Estimated by a model fitted to DFT

Q: What does estimated HSE06 hybrid DFT give for Ca on Ga's site next to Sc on Ga's site in beta-Ga2O3 (space group C2/m) (remark: shallow levels aren't counted)?
A: The (0/-1) CTL above the VBM is 0.81 eV.

Task: estimate the surrogate HSE06 hybrid DFT result for Cl on O's site next to Cl on O's site in ceria (CeO2) (space group Fm-3m).
Answer: binding energy Eb (positive means attraction) for Fermi level in the middle of the gap 0.24 eV

Task: estimate the estimated r2SCAN meta-GGA result for Ag migration by the interstitial mechanism in MgO (space group Fm-3m) (rock-salt, charge +2).
Answer: migration barrier 0.93 eV

Task: estimate the ML-HSE06 hybrid DFT result for Sr on Zr's site next to W on Zr's site in monoclinic ZrO2 (space group P21/c).
Answer: binding energy Eb (positive means attraction) for Sr_Zr^0 + W_Zr^+2 -> (Sr_Zr-W_Zr)^+2 0.33 eV